compound; functional; remark; density ρ [g/cm3]
amorphous Si11Sb4Te85; ML-r²SCAN+rVV10; a learned potential made the glass; 5.33
amorphous Ni74Ta11B7Mo8; ML-DFT-r2SCAN; a learned potential made the glass; 10.47
amorphous 55HfO2-45ZnO (mol%); ML-r²SCAN+rVV10; a learned potential made the glass; 8.14
amorphous AlO0.782N0.479; ML-r²SCAN+rVV10; a learned potential made the glass; 3.09